# Values estimated by a neural network for possibly hypothetical materials

With ML-r2SCAN, we obtain for La2Sn5 on AlN(0001) an interfacial energy of 1.37 J/m2.
With ML-r2SCAN, we obtain for a PtCoO2/c-BN(001) stack an interfacial energy of -1.67 J/m2.
With ML-r2SCAN, we obtain for Co on Si(110) an interfacial energy of 0.60 J/m2.
Calculations on a NbIr/β-Ga2O3(100) stack with ML-r2SCAN yield an interfacial energy of 0.29 J/m2.
With ML-r2SCAN, we obtain for a Ba/Ga2AsP(110) stack an interfacial energy of -1.76 J/m2.
Calculations on Ti3SiC2 on O-terminated diamond(001) with ML-r2SCAN yield an interfacial energy of -6.27 J/m2.
With ML-r2SCAN, we obtain for PdSi on AlSb(001) an interfacial energy of 0.43 J/m2.
Calculations on a ZrW2/AlGaN2(000-1) stack with ML-r2SCAN yield an interfacial energy of -0.52 J/m2.
Calculations on a Hf3Si2/InAlAs2(110) stack with ML-r2SCAN yield an interfacial energy of 0.84 J/m2.
Calculations on YNi3 on ZnTe(001) with ML-r2SCAN yield an interfacial energy of -0.11 J/m2.
Calculations on a VSi2/CdS(10-10) stack with ML-r2SCAN yield an interfacial energy of 1.57 J/m2.
Calculations on Ti5Si3 on AlN(000-1) with ML-r2SCAN yield an interfacial energy of 2.38 J/m2.
Calculations on a WRh3/Si(111) stack with ML-r2SCAN yield an interfacial energy of -1.08 J/m2.
With ML-r2SCAN, we obtain for a NbIr3/AlGaN2(0001) stack an interfacial energy of 1.93 J/m2.
With ML-r2SCAN, we obtain for a VPt3/GaAs(110) stack an interfacial energy of 0.57 J/m2.
Calculations on an ErSb/O-terminated diamond(001) stack with ML-r2SCAN yield an interfacial energy of -4.07 J/m2.
With ML-r2SCAN, we obtain for Pd2Ge on 3C-SiC(110) an interfacial energy of 2.13 J/m2.
With ML-r2SCAN, we obtain for YPd3 on AlN(0001) an interfacial energy of 1.69 J/m2.
Calculations on a Sc5Si3/AlGaN2(000-1) stack with ML-r2SCAN yield an interfacial energy of -0.58 J/m2.
Calculations on a LaC2/Si(111) stack, with As segregation with ML-r2SCAN yield an interfacial energy of -0.15 J/m2.
With ML-r2SCAN, we obtain for a ZrRuSi/ZnO(10-10) stack an interfacial energy of -0.93 J/m2.
Calculations on a MoB/ZnS(001) stack with ML-r2SCAN yield an interfacial energy of 1.90 J/m2.
With ML-r2SCAN, we obtain for Ni2In3 on Si(110), with segregated Mo an interfacial energy of 0.85 J/m2.
Calculations on a NbRh/InP(001) stack with ML-r2SCAN yield an interfacial energy of 0.01 J/m2.